Estimated by a model fitted to DFT

According to ML-HSE06, interstitial fluorine neighboring a fluorine atom occupying an oxygen lattice site in monoclinic gallia has a binding energy Eb for (F_O-F_i)^× from F_O^• + F_i′ (> 0 is attractive) of 1.17 eV.
According to ML-predicted HSE06, interstitial chlorine neighboring a strontium atom occupying an aluminum lattice site in theta-aluminium oxide has a binding energy Eb for neutral pair from neutral constituents (> 0 is attractive) of 2.45 eV.
According to estimated HSE06, interstitial oxygen neighboring a calcium atom occupying an indium lattice site in cubic indium sesquioxide has a binding energy Eb for (Ca_In-O_i)^•• from Ca_In^× + O_i^•• (> 0 is attractive) of 1.25 eV.
At the ML-HSE06 level, As on Al's site next to interstitial N in wurtzite AlN [P63mc] shows a binding energy Eb for EF at midgap (> 0 is attractive) of 2.14 eV.
At the estimated HSE06 level, a lutetium atom occupying a boron lattice site neighboring boron on the nitrogen site in hexagonal boron nitride shows a binding energy Eb for (B_N-Lu_B)^• from B_N^× + Lu_B^• (> 0 is attractive) of 2.69 eV.
According to estimated HSE06, the gallium vacancy neighboring phosphorus on the gallium site in zinc-blende gallium monophosphide has a binding energy Eb for (P_Ga-V_Ga)^• from P_Ga^•• + V_Ga′ (> 0 is attractive) of 1.27 eV.
At the surrogate HSE06 level, interstitial copper neighboring interstitial cobalt in c-elemental silicon shows a binding energy Eb for (Co_i-Cu_i)^• from Co_i^• + Cu_i^× (> 0 is attractive) of 0.29 eV.
According to ML-HSE06, interstitial carbon neighboring substitutional silicon in diamond (carbon) has a binding energy Eb for neutral pair from neutral constituents (> 0 is attractive) of 1.21 eV.
According to ML-estimated HSE06, interstitial hydrogen neighboring a sodium atom occupying a silicon lattice site in HfSiO4 (hafnium(IV) silicate) [I41/amd] has a binding energy Eb for EF at the VBM (> 0 is attractive) of 0.48 eV.
According to surrogate HSE06, a scandium atom occupying a gallium lattice site neighboring a beryllium atom occupying a gallium lattice site in CuAu-I ordered InGaAs2 (compositionally ordered alloy) has a binding energy Eb for EF at midgap (> 0 is attractive) of 0.03 eV.
At the ML-estimated HSE06 level, a magnesium atom occupying a silicon lattice site neighboring a lutetium atom occupying a silicon lattice site in alpha-quartz silicon(IV) oxide shows a binding energy Eb for (Lu_Si-Mg_Si)′′′ from Lu_Si′ + Mg_Si′′ (> 0 is attractive) of -1.81 eV.
According to ML-estimated HSE06, interstitial sodium neighboring interstitial beryllium in β-trisilicon tetranitride [P63/m] has a binding energy Eb for (Be_i-Na_i)^••• from Be_i^•• + Na_i^• (> 0 is attractive) of -1.06 eV.
At the ML-estimated HSE06 level, a platinum atom occupying a silicon lattice site neighboring a phosphorus atom occupying a silicon lattice site in 4H-carborundum shows a binding energy Eb for (P_Si-Pt_Si)′′ from P_Si^• + Pt_Si′′′ (> 0 is attractive) of 1.27 eV.
At the ML-predicted HSE06 level, a sodium atom occupying a zinc lattice site neighboring a carbon atom occupying an oxygen lattice site in B4 zinc monoxide shows a binding energy Eb for EF at the VBM (> 0 is attractive) of 4 eV.
At the ML-HSE06 level, Mg on Ga's site next to Mo on Ga's site in wurtzite GaN [P63mc] shows a binding energy Eb for EF at the VBM (> 0 is attractive) of 1.2 eV.
At the ML-predicted HSE06 level, a lutetium atom occupying a hafnium lattice site neighboring a beryllium atom occupying a hafnium lattice site in polar orthorhombic hafnium dioxide [Pca21] shows a binding energy Eb for (Be_Hf-Lu_Hf)′ from Be_Hf^× + Lu_Hf′ (> 0 is attractive) of 0.87 eV.